# A fitted model's guesses for possibly hypothetical materials

Task: estimate the ML-r2SCAN result for Ru₂Mg₃ [Fdd2, orthorhombic].
Answer: plasma frequency 2.45 eV

Task: estimate the ML-r2SCAN result for Re₂P in contact with ZnO (0001̄).
Answer: interface energy 1.35 J/m²

Task: estimate the ML-r2SCAN+rVV10 result for Sc₂SbI₂ [R3̄m, rhombohedral].
Answer: bulk modulus 27.9 GPa

Q: What does ML-r2SCAN give for the neutral barium vacancy (V_Ba) in Ba₄Li₆ZrZn₂Pt₃ [Immm, orthorhombic] (Ba-rich)?
A: The formation energy is 1.64 eV.